Estimated by a model fitted to DFT

1. Rb2Se(111) (Fm-3m)/Li2PdO2(011) (Immm) interface: estimated r2SCAN+rVV10 work of separation (WoS) 0.47 J/m²